formula & symmetry & system & method & remark & transition level above valence band (0/-1) [eV] \\
\hline
Cs3IO5 & Cmcm & Ba on Cs's site & ML-hybrid DFT (HSE06) & further charges may be stable & 3.2 \\
ZnThN$_2$ & R-3m, No. 166 & missing nitrogen atom (v$_{\mathrm{N}}$) & ML-r2SCAN with HSE06 band edges & further charges may be stable & 2.6 \\
C$_8$H$_6$ClNO$_2$ & P2$_1$2$_1$2$_1$, No. 19 & potassium-for-carbon substitution (K$_{\mathrm{C}}$) & ML-r2SCAN with HSE06 band edges & further charges may be stable & 2.3 \\
AgGaGeS4 & I-4 & Ga on Ge's site & ML-r2SCAN with HSE06 band edges & further charges may be stable & 0.6 \\
K$_8$Sb$_2$Se & P3m1, No. 156 & carbon-for-selenium substitution (C$_{\mathrm{Se}}$) & ML-r2SCAN with HSE06 band edges & further charges may be stable & 1.4 \\
Cu2GeO4 & Fddd & Al on Ge's site & ML-hybrid DFT (HSE06) & further charges may be stable & 0.7 \\
MgGeO$_3$ & Cmcm, No. 63 & lithium-for-magnesium substitution (Li$_{\mathrm{Mg}}$) & ML-r2SCAN with HSE06 band edges & further charges may be stable & 1.4 \\
Ag$_2$Ga$_2$SeS$_3$ & C2, No. 5 & missing selenium atom (v$_{\mathrm{Se}}$) & ML-r2SCAN with HSE06 band edges & further charges may be stable & 1.6 \\
WO3 & Ama2 & W vacancy & ML-r2SCAN+rVV10 with HSE06 band edges & further charges may be stable & 1.5 \\
bismuth gallium iridium sulfide BiGaIr2S6 & P21/m & manganese on the iridium site & ML-hybrid DFT (HSE06) & further charges may be stable & 0.2 \\
IrAsP & P2$_1$/c, No. 14 & missing phosphorus atom (v$_{\mathrm{P}}$) & ML-r2SCAN with HSE06 band edges & further charges may be stable & 0.7 \\
CH$_{10}$AlFN$_2$O$_6$P$_2$ & Cmcm, No. 63 & antisite oxygen on the fluorine sublattice (O$_{\mathrm{F}}$) & ML-r2SCAN+rVV10 with HSE06 band edges & further charges may be stable & 2.9 \\
Ga2O3 & Pccn & Mg on Ga's site & ML-r2SCAN with HSE06 band edges & further charges may be stable & 1.2 \\
AgAl$_2$Se$_3$ & Cc, No. 9 & nitrogen-for-selenium substitution (N$_{\mathrm{Se}}$) & ML-hybrid DFT (HSE06) & further charges may be stable & 0.2 \\
SrO & Fm-3m, No. 225 & sodium-for-strontium substitution (Na$_{\mathrm{Sr}}$) & ML-r2SCAN with HSE06 band edges & further charges may be stable & 0.8 \\
YNbO4 & I41/a & W on Nb's site & ML-DD-RSH-CAM & further charges may be stable & 5.9 \\
InSb & P6$_3$mc, No. 186 & tin-for-antimony substitution (Sn$_{\mathrm{Sb}}$) & ML-hybrid DFT (HSE06) & further charges may be stable & 0.0 \\
Cu$_3$SbSe$_3$ & Pnma, No. 62 & germanium-for-selenium substitution (Ge$_{\mathrm{Se}}$) & ML-hybrid DFT (HSE06) & further charges may be stable & 0.4 \\
Al5P3S3 & Pmm2 & S on P's site & ML-r2SCAN with HSE06 band edges & further charges may be stable & 2.5 \\
CoScZrO$_5$ & P2$_1$, No. 4 & antisite zirconium on the cobalt sublattice (Zr$_{\mathrm{Co}}$) & ML-hybrid DFT (HSE06) & further charges may be stable & 3.1 \\
Li$_6$Ho(BO$_3$)$_3$ & P2$_1$/c, No. 14 & nitrogen-for-oxygen substitution (N$_{\mathrm{O}}$) & ML-DD-RSH-CAM & further charges may be stable; 4f levels left out & 4.3 \\
CsRb$_4$NaIn$_2$Sb$_4$ & Ibam, No. 72 & missing rubidium atom (v$_{\mathrm{Rb}}$) & ML-r2SCAN+rVV10 with HSE06 band edges & further charges may be stable & 0.2 \\
Sr$_3$ZnPtO$_6$ & R-3c, No. 167 & lithium-for-strontium substitution (Li$_{\mathrm{Sr}}$) & ML-r2SCAN with HSE06 band edges & further charges may be stable & 0.8 \\
Si3MoS8 & Ama2 & Po on S's site & ML-r2SCAN+rVV10 with HSE06 band edges & further charges may be stable & 1.6 \\
SmDyAl2O6 & Pmn21 & As on O's site & ML-r2SCAN with HSE06 band edges & further charges may be stable; 4f levels left out & 3.6 \\
Y2Si2O7 & P21/c & N on O's site & ML-r2SCAN with HSE06 band edges & further charges may be stable & 2.8 \\
In$_{12}$GaAs$_4$PN$_8$ & F-43m, No. 216 & missing nitrogen atom (v$_{\mathrm{N}}$) & ML-r2SCAN+rVV10 with HSE06 band edges & further charges may be stable & 0.7 \\
Sr$_2$MgGe$_2$O$_7$ & P-42$_1$m, No. 113 & arsenic-for-oxygen substitution (As$_{\mathrm{O}}$) & ML-hybrid DFT (HSE06) & further charges may be stable & 3.3 \\
ZnGeP$_2$ & I-42d, No. 122 & antisite phosphorus on the germanium sublattice (P$_{\mathrm{Ge}}$) & ML-r2SCAN with HSE06 band edges & further charges may be stable & 1.7 \\
Li3SiTe3 & C2/m & Te vacancy & ML-hybrid DFT (HSE06) & further charges may be stable & 2.3 \\
YSi$_2$P$_6$ & Cmc2$_1$, No. 36 & carbon-for-phosphorus substitution (C$_{\mathrm{P}}$) & ML-r2SCAN with HSE06 band edges & further charges may be stable & 0.3 \\
ordered Cd$_{0.5}$Zn$_{0.5}$Te & P-4m2, No. 115 & nickel-for-zinc substitution (Ni$_{\mathrm{Zn}}$) & ML-hybrid DFT (HSE06) & further charges may be stable & 1.2 \\